Estimates, from a fitted model

For each compound: ML-estimated static dielectric constant; ML-estimated formation enthalpy [eV/atom]; ML-estimated E_g [eV]; ML-estimated shear modulus [GPa]
BaHfTa2O8 is 62, -3.4, 3.96, 77
SnSbI7 is 11.9, -0.34, 1.78, 6.2
Zn2Si is 20.3, -0.06, 0.90, 51
TaCsS3 (Pnma, #62) is 33.7, -1.3, 1.20, 13
W3Ta3NdSr3O21 is 30.4, -2.9, 3.64, 55
SrNaAsO4 is 9.7, -2.4, 5.15, 36
FeMnLu2O6 is 18.9, -2.9, 1.25, 75
NbPrSr2O6 is 32.6, -3.3, 3.81, 61
ErH5C4SI2O7 is 5.2, -1.1, 3.32, 9
RbCr(WS4)2 is 9.9, -0.75, 1.36, 14
CsTaS2O9 is 11.3, -2.1, 4.44, 19
BaZn(OH)4·H2O is 8.4, -1.5, 4.95, 17
MnCaTeO6 (P312, #149) is 11.1, -2.0, 2.40, 58
Ge3(DyO3)4 is 10.6, -3.1, 5.29, 54
O4Pr2Rb is 19.0, -3.1, 3.73, 38
Mn2H3WC3O9 is 7.6, -1.4, 3.09, 21
Br7Co2Eu is 6.4, -1.1, 2.58, 7.9
CoCa3O4 is 13.3, -2.8, 3.09, 68
PdCeKO3 is 12.8, -2.3, 1.59, 45
Cu2Ba2Te2As2O13 is 11.1, -1.7, 2.84, 30
potassium metatitanate (K2TiO3) is 10.4, -2.7, 4.21, 24
AlBeTiTaO7 is 14.5, -3.2, 3.87, 80
Ga2Mg3O6 is 9.5, -2.7, 5.30, 75
Tl3Nb4KAs2O17 is 27.5, -2.2, 3.30, 34
ScLuS3 is 19.6, -2.2, 2.25, 37
WLiSr2O6 is 20.3, -2.8, 3.66, 53
Sr3PN is 36.1, -1.0, 1.31, 40
CaCo0.92Al0.16Si0.576Ge1.344O6 (C2/c, #15) is 10.0, -2.5, 3.48, 53
Ca4EuAl3O10 is 13.3, -3.4, 3.80, 64
BiFe2B5H2O13 is 12.6, -2.0, 2.47, 44
Tb1.59Gd0.41Na0.3S2.92 is 18.9, -2.3, 2.36, 35
MoLi3NO3 (Pmn21, #31) is 6.7, -1.9, 3.93, 26